Crystal & Space group & Method & Remark & Result \\
\hline
monoclinic Lu-Sc-Pd compound LuScPd(001) surface & C2/m, monoclinic & ML-r²SCAN & - & surface energy 1.21 J/m^2 \\
a-SiC:H (36 at.% Si, 52 at.% C and 12 at.% H, 2.117 g/cc) & - & ML-r2SCAN+rVV10 & a learned potential made the glass & E-modulus 160 GPa \\
tetragonal Sr-Ta-Ir-Sn compound Sr$_2$TaIr$_4$Sn$_3$ & P$\bar{4}$m2, tetragonal & ML-r²SCAN & - & shear modulus G 38.2 GPa \\
triclinic TlAg$_{15}$Al$_{16}$Se$_{24}$S$_8$ & P1, triclinic & ML-r2SCANh & - & formation energy -0.83 eV/atom \\
rhombohedral K$_3$Ga$_4$Lu$_7$GeO$_{16}$ & R3m, rhombohedral & ML-HSE & without LO-TO splitting & highest optical phonon frequency at Γ 740 cm^-1 \\
Pt6CuAu & P4/mmm & ML-r²SCAN & - & bulk modulus B 243 GPa \\
Sc$_3$Si$_5$/GaAs(110) & - & ML-r²SCAN & - & interface energy 0.17 J/m^2 \\
crystalline Ti3Tl on amorphous ZrO2 & - & ML-r²SCAN & a learned potential made the glass & W$_{sep}$ (unrelaxed) 3.78 J/m^2 \\
Ga–Si–Sb metallic glass (65 at.% Ga, 14 at.% Si and 21 at.% Sb) & - & an ML model of a learned potential & - & volumetric mass density 4.89 g/cm^3 \\
Nb$_3$Se$_4$/Si(110), with Ga segregation & - & ML-r²SCAN & - & interface energy 0.98 J/m^2 \\
cubic scandium bismuth nitride Sc$_3$BiN(100) surface & Pm$\bar{3}$m, cubic & ML-r2SCAN+rVV10 & - & surface energy 1.01 J/m^2 \\
Re(0001) on top of Na$_2$O(111) & - & ML-r2SCAN+rVV10 with HSE06 band edges & - & Schottky barrier to the conduction band 2.60 eV \\